Machine-learning estimates, not calculations

[ML-estimated HSE06] 3C-SiC, Be_Si substitutional defect next to Sn occupying one Si site (remark: shallow levels aren't counted): transition level above valence band (0/-1) = 0.48 eV
[ML-predicted HSE06] C (Fd-3m), La on the C site paired with a C vacancy [+3], diamond-cubic: migration energy = 9.05 eV
[surrogate r2SCAN] zinc-blende ZnTe, W interstitial, q = 0: long-range migration barrier = 1.07 eV
[estimated HSE06] HfZrO4 (Pc), Li_Zr-Y_Zr complex, an ordered alloy: binding energy in the neutral charge state = 1.13 eV
[surrogate HSE06] polar orthorhombic HfO2, bromine on the oxygen site paired with substitutional tantalum on the hafnium sublattice: pair binding energy at total charge -1 = 1.15 eV
[ML-predicted HSE06] wurtzite BeO (P63mc), Y substituting for Be and As substituting for O on neighbouring sites: binding energy of the complex formed via As_O(0) + Y_Be(+1) → As_O–Y_Be(+1) = 0.72 eV
[estimated HSE06] zinc-blende ZnSe, complex of an extra Ni atom between lattice sites and interstitial Se at nearest-neighbour separation: neutral binding energy = 0.41 eV
[ML-r2SCAN] GaN, vacancy-mediated P_N (V_N partner) carrying total charge -1, wurtzite: diffusion barrier = 4.24 eV
[ML-predicted HSE06] θ-Al2O3, S occupying one O site immediately neighbouring Y on the Al sublattice: energy gain upon S_O(+1) + Y_Al(0) → S_O–Y_Al(+1) = 0.37 eV
[ML-estimated HSE06] beta-Ga2O3, 1NN complex of an extra H atom between lattice sites with the Na_i defect (remark: shallow levels aren't counted): +2/0 thermodynamic level below the CBM = 0.11 eV
[estimated HSE06] diamond cubic Si, Pd on Si's site next to Pd on Si's site (remark: shallow levels aren't counted): transition level above valence band (-1/-2) = 1.06 eV
[ML-predicted HSE06] wurtzite AlN (P63mc), P on Al's site next to a vacancy of Al (remark: shallow levels aren't counted): thermodynamic -1/-3 level above the valence band = 5.27 eV